# Values estimated by a neural network for materials that may not exist (not first-principles results)

La6CaAl5 [Fmmm] by ML-r2SCAN -> formation enthalpy -0.33 eV atom⁻¹